La4In5Ni2Au2 (Pmmn); ML-r²SCAN; V/N: 24.3 Å³/atom
Na12Sr3Ca3H14F10 (P21); ML-r2SCAN + spin-orbit coupling; SOC-induced spin-splitting parameter α (conduction band): 0.0645 eV Å
Cs4Ga12Si2Te9Pb5 (#140); ML-r2SCAN+rVV10; K: 31 GPa
BaSnO3 (Pm-3m), C on O's site, in the growth that favours it most; ML-r2SCAN with HSE06 band edges (remark: further charges may be stable); ΔEf(q = -1) with the Fermi energy at the VBM: 7.96 eV
dirubidium disulfide (#189), bromine atom occupying a sulfur lattice site, under the most favorable growth conditions for the defect; ML-r2SCAN+rVV10 with HSE06 band edges (remark: further charges may be stable); ΔEf(q = -1) with the Fermi energy at the VBM: 2.04 eV
Bi2YO4F (#123); ML-r²SCAN; E: 111 GPa
AsS2 (#12); ML-r2SCAN + spin-orbit coupling; spin-orbit-induced spin splitting in the conduction band: 0.0 meV
MoNiSr2S6 (#87); ML-r2SCAN+U; energy separation to the next valence band of the same spin: 0.036 eV